Calculated results with some random noise added

Calculations on Ni migration by the interstitial mechanism in LiTaO3 (R3c) (rhombohedral, charge +2, unpaired electrons: 2) with approximate r²SCAN yield a migration barrier (within the (0 0 1) plane) of 2.01 eV.